{"formula": "BaSrMnCu₂Sb₂O₂", "sg": "I4mm", "xc": "ML-r2SCAN meta-GGA", "RMS Fermi velocity [×10⁵ m/s]": 5.07}
{"formula": "Rb₃P₂Br₆Cl₃", "sg": "P-3m1", "xc": "ML-r2SCAN+rVV10 shifted to the HSE06 gap", "index of refraction for c-polarized light (589 nm)": 2.41}
{"formula": "AlTa(PO₄)₂(SeO₄)", "sg": "Cc", "xc": "ML-r2SCAN meta-GGA", "infrared intensity IIR of the strongest IR-active phonon [km/mol]": 2644}
{"formula": "YNbSi2", "sg": "P2/c", "xc": "ML-r2SCAN meta-GGA", "imaginary part of the interband dielectric function at 1.25 eV": 27.2}